Approximate values: calculated results with some random noise added.

The electron injection barrier shift that approximate HSE06 + spin-orbit coupling assigns to Al-doped a-Ti₀.₅₀Si₀.₅₀/Si contact sample 9 (dopant on Si site 4, layer 2, coordination: 2 Ti + 4 Si) is about 0.16 eV.
For S in a void of the film (site 3, with 3 Ti, 1 Ge and 3 Si as neighbours) at a contact of amorphous Ti0.50(Si,Ge)0.50 on Si0.5Ge0.5, sample 10, the electron injection barrier shift at the approximate HSE06 (VASP, unrelaxed) level of theory is 0.15 eV.
Modelling silicon contacted by amorphous Ni₀.₅₀Si₀.₅₀ (sample 4) with Ga in place of Si at site 3 of plane 3 (4 neighboring Si atoms) with approximate r2SCAN (VASP, unrelaxed), one finds that the electron injection barrier shift is 0.4 eV.
Modelling B for Si in plane 2 (site 1, with 1 Ti and 4 Si as neighbours) at a contact of amorphous Ti0.50Si0.50 on Si, sample 11 with approximate r2SCAN (VASP, relaxed), one finds that the electron injection barrier shift is 0.1 eV.
Question: For the Ga impurity occupying Si site 5 in layer 1 of an amorphous Ti₀.₅₀Si₀.₅₀ contact to Si (2 Ti and 3 Si neighbors, wide sample 9), what is the electron injection barrier shift in approximate HSE06 (VASP, unrelaxed)? Answer: 0.20 eV.
